Rough figures, taken from calculations and perturbed at random

1. monoclinic HfO2, Ba_Hf-Nb_Hf associate: approximate HSE (remark: the host may rearrange around Ba_Hf–Nb_Hf(+2); a lower state of Ba_Hf–Nb_Hf(+2) may be missing; the host may rearrange around Ba_Hf–Nb_Hf(+1)) E(2+/1+) - E_VBM 0.7 eV
2. monoclinic ZrO2 (space group P21/c, no. 14), V_O: approximate HSE (remark: at or just beyond a band edge in HSE06) E(1−/2−) - E_VBM 5.47 eV